At the ML-r2SCAN on a learned potential's paths level, Cu interstitial migration in Cu₂MgTaSe₄ [No. 31] (ion charge: 1, path: the easiest) shows a migration barrier of 0.16 eV.
According to ML-r2SCAN on a learned potential's paths, Pt diffusion via vacancies in Pd₂Pt [No. 12] (path: the easiest) has a migration barrier of 1.52 eV.
According to ML-r2SCAN on a learned potential's paths, As interstitial migration in ThNiAs [No. 194] (path: the easiest) has a migration barrier of 0.81 eV.
According to ML-r2SCAN+rVV10 on a learned potential's paths, Sb interstitial migration in Cs₂K₂ZnSb₂ [No. 6] (path: the easiest) has a migration barrier of 0.43 eV.
According to ML-HSE06 on a learned potential's paths, H diffusion via vacancies in Pr(HF)(BF₄)₂F [No. 11] (ion charge: 1, path: the easiest) has a migration barrier of 1.31 eV.
At the ML-r2SCAN+U on a learned potential's paths level, Mn diffusion via vacancies in Hf₃MnP₄O₁₄ [No. 12] (ion charge: 2, path: the easiest) shows a migration barrier of 1.69 eV.
According to ML-HSE06 on a learned potential's paths, F diffusion via vacancies in NiF₂ [No. 166] (ion charge: -1, path: the easiest) has a migration barrier of 0.70 eV.
According to ML-r2SCAN on a learned potential's paths, O interstitial migration in ZnScO₂ [No. 156] (path: the easiest) has a migration barrier of 0.85 eV.
According to ML-r2SCAN on a learned potential's paths, Si migration by the vacancy mechanism in Sc2Si2GeC [P2/m] (path: the easiest) has a migration barrier of 0.70 eV.
At the ML-HSE06 on a learned potential's paths level, Mn interstitial migration in CaMnSe₂ [No. 62] (ion charge: 2, path: the easiest) shows a migration barrier of 0.65 eV.
At the ML-HSE06 on a learned potential's paths level, Cu diffusion via vacancies in Cu₃PSe₂S₂ [No. 42] (ion charge: 1, path: the easiest) shows a migration barrier of 0.64 eV.
At the ML-HSE06 on a learned potential's paths level, O diffusion via vacancies in GaAsO₄ [No. 13] (ion charge: -2, path: the easiest) shows a migration barrier of 1.32 eV.